FrHfIO6 (#46)
functional: ML-r²SCAN
estimated band gap with spin-orbit coupling: 2.6 eV